Rough figures, taken from calculations and perturbed at random

Within approximate HSE, the Mg(Hf)-Hᵢ complex in monoclinic hafnium oxide [P2₁/c, monoclinic] is found to have an association energy (Mg(Hf)′′ + Hᵢ′ -> (Mg(Hf)-Hᵢ)′′′, isolated defects minus complex) of -0.44 eV.
The Ga(Al)-Cuᵢ complex in corundum (alumina) was studied in approximate HSE, where its association energy (Ga(Al)× + Cuᵢ••• -> (Ga(Al)-Cuᵢ)•••, isolated defects minus complex) equals 0.17 eV.